The numbers that follow are not calculations or measurements: all are machine-learned estimates of what the specified method would give. Some random noise has been added.

ML-HSE06 neutral binding energy (referenced to the two isolated neutral defects, positive if pairing is favoured) for the Ag_Si substitutional defect in the first coordination shell of a single Si vacancy in β-Si3N4: 4.02 eV.
ML-HSE06 puts the defect-pair binding energy (all species neutral, positive for attraction) for a defect pair in zinc-blende AlAs with a single Co interstitial next to an extra Ag atom between lattice sites at 0.9 eV.
If you need the pair binding energy (energy of the isolated neutral defects minus that of the neutral pair) for Mn at an interstitial site as a nearest neighbour of the S interstitial in zinc-blende ZnTe, ML-HSE06 gives 2.1 eV.
Using ML-HSE06, we find that the binding energy (cost of moving the two defects far apart, all species neutral) for an extra Ti atom between lattice sites and Cu on the Hf sublattice side by side in polar orthorhombic HfO2 is 8.0 eV.
ML-HSE06 | one vanadium atom in an interstitial position and B substituting for Zr on neighbouring sites in ZrO2 (P21/c) | pairing energy (isolated neutral defects minus neutral pair, positive if bound) | 5.73 eV
As for the 1NN complex of a single Ag interstitial with interstitial Mn in InGaZnO4 (remark: all defects neutral), the pairwise binding energy with ML-HSE06 comes out at 0.2 eV.
For the pair binding strength (energy by which the neutral pair lies below its separate neutral constituents) of a single Fe atom replacing Y and a single C atom replacing O in adjacent positions in the bixbyite Y2O3 lattice, ML-HSE06 yields about 3.37 eV.
For a single O atom replacing N and interstitial C in adjacent positions in the BN (F-43m) lattice, the ML-HSE06 pair binding energy (neutral charge states, negative if unbound) is about 2.6 eV.
The table lists the ML-HSE06 binding energy (cost of moving the two defects far apart, all species neutral) for litharge-type SnO with the Bi_Sn substitutional defect sitting right next to a vacant O site as about 0.8 eV.
